Estimates, from a fitted model

Columns: ML-estimated point of fusion [K]; ML-estimated bulk modulus [GPa]; ML-estimated Debye temperature [kelvin]
AlH9C3 | 304, 8, 328
HgEuGeS4 | 1170, 41, 211
Ce26Ru8In9 | 1098, 52, 168
Al2Ti3Se2 | 1706, 100, 391
CoMnF6 | 902, 25, 381
Ga3Zr4 | 1811, 110, 333
CsSm2F7 | 1326, 56, 273
Na3PrCl6 | 845, 22, 231
FeYb | 1126, 54, 202
CrMn6As6 | 1253, 62, 316
Ta5Hf10Si3Ge6 | 2473, 170, 326
Ca2Hg | 1066, 31, 191
Cd0.98Al0.02Cr2Se3.88 | 1465, 80, 235
K4Sb3 | 872, 16, 167
Sn2Lu | 1346, 68, 231
Al3O | 1250, 100, 545
TeBr4 (tellurium tetrabromide) | 451, 10, 113
BiVMn2O6 | 1326, 72, 329
O7Pt2Lu2 | 2033, 220, 375
Os3Mo9V | 2303, 300, 402
CuSi | 940, 120, 431
AlSr [Pm-3m] | 1140, 32, 276
Br6K3La | 895, 14, 146
NaBH3IN2 | 694, 17, 215